Machine-learning estimates, not calculations

1. Fm-3m Ag(100) on P63/mmc NiSb(0001): ML-predicted r²SCAN+rVV10 W_sep 2.39 J m⁻²